Rough figures, taken from calculations and perturbed at random.

For Cd migration by the vacancy mechanism in CaF2 (Fm-3m, fluorite-type, on Ca's site, paired with a vacancy of Ca, charge -2), the three-dimensional migration energy expected from approximate r2SCAN is about 1.58 eV.
Entry for interstitial Pd (Pd_i) diffusion in zircon-type hafnium silicate (I4_1/amd, charge state 0): approximate HSE06 barrier to migration in the [0 0 1] direction = about 0.0 eV.
Applied to interstitial Ga (Ga_i) diffusion in 3C-silicon carbide (F-43m, charge state +3), approximate r2SCAN gives the three-dimensional migration energy as 3.05 eV.
With approximate r2SCAN, the three-dimensional migration energy for Br migration by the interstitial mechanism in GaSb (F-43m, zinc-blende, charge +1) (remark: The final single points moved r2SCAN's barrier by -0.14 eV, so it depends on the k-points, or on which electronic state a run finds) is about 0.72 eV.
What does approximate r2SCAN give for the barrier to migration in the [0 0 1] direction of interstitial Hf (Hf_i) diffusion in α-quartz silica (P3_221, charge state +4) (remark: r2SCAN's barrier changed by +0.37 eV from the smaller supercell to the larger, so it may not be converged in the cell's size)? about 1.20 eV.
